Machine-learning estimates for known or invented materials (not calculations):

Q: What does ML-DFT-r2SCAN give for SrLaInO4 (No. 26)?
A: The G is 54 GPa.

Q: What does ML-DFT-r2SCAN give for Ba2Li2AsPO8 (No. 62)?
A: The G is 35.1 GPa.